Note: every value here is a machine-learned estimate of the named method's result; none was calculated or measured. Some random noise has been added.

[ML-r2SCAN+rVV10] The relaxed interfacial work of separation for W(110) deposited over 1.0e15 Mn atoms per square centimetre on S-terminated Ti2SC(0001) (211 MAX structure) (remark: this method has passed no lab check, and failed one on pairs that react) is 3.33 J m-2.
Based on ML-HSE, the E_bind (positive means attraction) for neutral defects for a defect pair of vanadium substituting for Al and Ti in an interstitial position in rhombohedral LaAlO3 is estimated at 1.3 eV.
The predicted binding energy (neutral pair from neutral constituents, > 0 is attractive) for C on Se's site next to interstitial Pt in zinc-blende ZnSe (F-43m), using ML-HSE, is 3.4 eV.
Within ML-r²SCAN, the work of separation (relaxed separated slabs minus the joined interface, per unit area, with the impurity on its preferred side) for the Al3Sc(111)/ZrC(001) (rock salt structure) boundary decorated with 8.3e14 atoms/cm² of N (remark: not checked against measurements) comes to about 0.9 J m-2.
At the ML-HSE level, the association energy (neutral defects, positive if bound) for the Ti_{B}-Ag_{i} complex in c-boron nitride is 1.4 eV.
For the minimum segregation energy (interface minus semiconductor interior, at the most favourable site) for a single Au interstitial at the plane of contact between PdTe and Si(111) (remark: an idealized interface), the ML-r²SCAN value is -2.22 eV.
Checked the ML-r2SCAN+rVV10 relaxed separation work (lower of the values for leaving the impurity on the film or on the substrate) for the Pt3Sn(111)-on-MgF2(101) (rutile structure) interface carrying C at 0.88 monolayer coverage (remark: this method failed a lab check: a work of adhesion's change between two substrates) and got about 0.5 J m-2.
Modelling the yttrium–zirconium complex (YSi–ZrGe) in zinc-blende SiGe (#216, ordered alloy) with ML-HSE, one finds that the binding energy (neutral defects, energy cost of separating the pair) is about 2.3 eV.
Modelling the nearest-neighbour pair of an adsorbed Cl atom and the Cr adatom in monolayer WS2 with ML-HSE, one finds that the pairing energy (isolated neutral defects minus neutral pair, positive if bound) is 4.2 eV.
For a single O interstitial where ScIr2 (relaxed from COD 2310175) meets SiGe(110) (remark: an idealized interface), the bulk-to-interface segregation energy at the ML-r²SCAN level of theory is -0.63 eV.
Applied to a single Hf interstitial at the interface that Si(110) forms with Ni3Ge (remark: an idealized interface), ML-r²SCAN gives the bulk-to-interface transfer energy (dopant energy at the best interface site minus that in the semiconductor) as -3.5 eV.
The pairing energy (neutral pair from neutral constituents, positive = bound) for Bi_Si–Auᵢ in Si-I, according to ML-HSE, is about 0.53 eV.
Modelling the Sb_N-Sr_Ga associate in wurtzite gallium mononitride with ML-HSE, one finds that the E_bind for neutral defects (> 0 is attractive) is about 0.4 eV.
The ML-r²SCAN result for the bulk-to-interface transfer energy (dopant energy at the best interface site minus that in the semiconductor) of the TaB2 (AlB2 type)/Si(111) interface with Bi at a site normally held by Si (remark: an idealized interface) is -0.6 eV.
Modelling an interface between MoAl5 and Si(111) containing the N-on-Si substitution (remark: an idealized interface) with ML-r²SCAN, one finds that the dopant segregation energy (positive if the dopant prefers the semiconductor interior to every interface site) is -1.2 eV.
If ML-HSE is used for interstitial tantalum complexed with vanadium incorporated on the germanium sublattice in zincblende SiGe (#216, alloy in an ordered configuration), the resulting pairing energy (isolated defects minus complex) for neutral pair from neutral constituents is 2.3 eV.
Checked the ML-HSE binding energy (positive if they attract) (between neutral defects) for a Pd–Au defect pair (Pd_i–Au_Si) in zinc-blende Si0.5Ge0.5 (alloy with ordered site occupancy) and got about 1.2 eV.
Going by ML-HSE, the association energy (positive means attraction) for neutral defects for a complex of a Si substitutional on O and Ni at an interstitial site in rutile germanium(IV) oxide (P4₂/mnm) should be about 3.3 eV.
